Estimates, from a fitted model

# ML-estimated band gap [electron-volts]; ML-estimated characteristic Debye temperature [K]; ML-estimated formation enthalpy [eV per atom]
Ba13Ge6Sn8As22, 0.61 220 -0.74
Sr6Si3H2O13, 6.31 420 -3.11
Ba2As0.94Tb1.06Se5, 1.85 210 -1.71
SrNd2Fe3Cu3Se10, 0.60 230 -1.04
YCoSeO, 0.97 270 -2.06
Na6Ga6Ge4Se19, 2.51 190 -0.80
Ba3TlSe4Cl [I4/mcm], 2.10 170 -1.82
NaAuI4 [P21/c], 1.24 110 -0.50
Tb4Nd3NbHg2O15, 3.36 350 -3.20
Cs3Sb9(TeO8)4, 3.53 310 -1.56
Ba4SbPO, 1.01 190 -1.66
SbGe, 0.63 220 -0.02
Y2HgS4 [I-4, #82], 2.03 230 -1.76
Fe4Ti(SeO)4, 0.52 310 -1.26
K3NaGe4Se10, 2.22 170 -0.75
Mn3Cu3Pd2Se8, 0.68 210 -0.47
RbAlS2, 4.57 220 -1.57
Cs1.4K0.6NaYF6, 9.63 270 -3.60
Rb2SnPt3Se6 [Fmmm, #69], 1.31 140 -0.68
CuNiAs2O7, 3.05 400 -1.32
I0.3O0.7 [P3121], 3.30 220 -0.28
Zn0.3Cd0.7O, 2.61 330 -1.45
GaCuTeO, 1.10 220 -0.90
CdCoSe2O6, 3.59 310 -1.14